Surrogate-model predictions

* Nb3Pt (110) [Pm-3n] on CuGaS2 (110) [I-42d]: estimated r2SCAN+rVV10 (remark: this method failed a lab check: work of separation) interface separation energy 2.9 J m-2
* TaSb2 (20-1) [C2/m] on LaMg3 (100) [Fm-3m]: estimated r2SCAN+rVV10 interface separation energy 2.12 J m-2
* TaN (100) [Fm-3m] on Ba5Sb4 (100) [Cmce]: estimated r2SCAN+rVV10 (remark: this method failed a lab check: work of separation) interface separation energy 1.18 J m-2
* BaSe (100) [Fm-3m] on InGaO3 (0001) [P63/mmc]: estimated r2SCAN+rVV10 interface separation energy 0.69 J m-2
* Nb(110) on Al-ended AlB2(0001) (aluminium diboride structure): estimated r2SCAN+rVV10 (remark: this method has passed no lab check, and failed one on pairs that react) work of interfacial separation per unit area 4.14 J m-2
* V3Si (110) [Pm-3n] on Ca3BiN (110) [Pm-3m]: estimated r2SCAN+rVV10 (remark: this method failed a lab check: work of separation) interface separation energy 2.58 J m-2
* P4/nmm ZrSiSe(001) on Im-3m W(100): estimated r2SCAN+rVV10 interface separation energy 2.16 J m-2
* CaTiO3 (001) [Pnma] on CaNb2O6 (010) [Pbcn]: estimated r2SCAN+rVV10 interface separation energy 1.33 J m-2